Within ML-PBE0, lutetium hafnium selenide (Lu2HfSe5) [Cmcm, #63] is found to have a high-frequency dielectric constant of 6.22.
MgGe2S2 [P-3m1, #164] was studied in ML-HSE06, where its predicted electronic band gap equals 0.50 eV.
A neutral Ir vacancy in La2IrCu3 [Pmmn] (Ir-rich) was studied in ML-r²SCAN, where its E_f equals 1.52 eV.
Within ML-r2SCAN+U, LiZrMn5TeO14 [P4122] (at 300 K) is found to have a lattice thermal conductivity without isotope scattering of 5.2 W/(m K).